Machine-learning estimates, not calculations

crystal  method  remark  interface separation energy [J/m^2]
N-terminated TaN(10−12) (tungsten carbide type) covered by Fe(110)  ML-estimated r2SCAN+rVV10  this method has passed no lab check, and failed one on pairs that react  3.1